Surrogate-model predictions for real and hypothetical materials:

ML-r²SCAN+rVV10 run on triclinic AgBBrCl3 [#1] finished: electron effective mass = 0.5 m_e